Output of a DFT surrogate (not calculations).

[ML-r²SCAN] AlPd₂Ba (space group Pmmn, orthorhombic): E_f = -0.75 eV/atom
[ML-r2SCAN+U] CoMn₄Lu₂KO₁₁ (space group P3̄1m, trigonal): bulk elastic modulus = 120 GPa